Learned estimates of DFT results for real and hypothetical materials (not simulated directly)

[ML-r²SCAN] amorphous Ni70B30 (remark: a learned potential made the glass): mass density ρ_m = 8.10 g/cm³
[ML-r²SCAN] CCuOsSc₂ in P4/mmm: plasma energy = 4.43 eV
[ML-r²SCAN+rVV10] Sr (111)/Ga₂O₃ (11−20) (corundum type) (remark: this method failed a lab check): work of separation = 2.17 J/m^2
[ML-r²SCAN+rVV10] glassy Al₀.₆₇Si₀.₁₈Hf₀.₁₅O₁.₆₆₅ (remark: a learned potential made the glass): mass density ρ_m = 4.16 g/cm³
[ML-r²SCAN] Na3ScTi2Se6 in C2/m: ε_s = 19.1
[ML-r²SCAN+rVV10] Cu₄Ge₃Li₇MgSi in P-42m: shear modulus μ = 53 GPa
[ML-HSE] PtInSi in Cmce: predicted electronic band gap = 0.00 eV
[ML-r²SCAN+D3] glassy Ga₀.₁₇Si₀.₀₉Te₀.₀₈S₀.₆₆ (remark: a learned potential made the glass): predicted bandgap without tail states = 1.53 eV
[ML-r²SCAN] PbTc4O12 in Im-3m: shear modulus μ = 119 GPa
[an ML model of a learned potential] glassy Si₀.₇₇Sr₀.₂₃O₁.₇₇: ρ_mass = 2.77 g/cm³
[ML-RPBE] GdYGa2Pt2 in P4/m, (121) surface: ΔE_N (RPBE) = -0.77 eV
[ML-HSE] O₈S₂SnZn in R-3: optical permittivity ε_opt = 3.28
[ML-r²SCAN] Ge₂O₆Ti in P4₂/mnm (remark: without LO-TO splitting): highest-frequency Γ mode without LO–TO splitting = 832 1/cm
[ML-r²SCAN] Ru in P63/mmc, dilute Hg solute: solution energy relative to the elemental solute = 2.31 eV
[ML-r²SCAN+D3] glassy Ge₀.₂₄Sb₀.₀₆Se₀.₄₆S₀.₂₄ (remark: a learned potential made the glass): ΔE_form = -0.18 eV per atom
[ML-r²SCAN with HSE06's shift] amorphous Hf64Nb19Al17 oxide (remark: a learned potential made the glass; this method failed a lab check): predicted optical band gap E_g from the Tauc plot = 4.40 eV